Estimates, from a fitted model

Columns: ML-estimated bulk modulus B [GPa]; ML-estimated rigidity modulus [gigapascals]
TaGaBa2O6 164 90
BaCr2K2S8 21.6 11
Ru3C 309 130
Al0.89B1.3Ga0.7 122 70
CN2 86 65
PGeSe 24.1 17
Au2CuIn 126 25
Tb2Se3 75 34